Estimates for ideal, clean interfaces

Task: estimate the surrogate r2SCAN+rVV10 result for Im3̄m sodium(100) on a F4̄3m titanium cobalt antimonide (100) substrate (remark: this method failed a lab check: work of separation).
Answer: W_sep 1.15 J/m2

Q: What does surrogate r2SCAN+rVV10 give for Fd3̄m bismuth iridate (100) on a P4₁2₁2 silica(001) substrate (remark: this method failed a lab check: work of separation)?
A: The W_sep is 2.54 J/m2.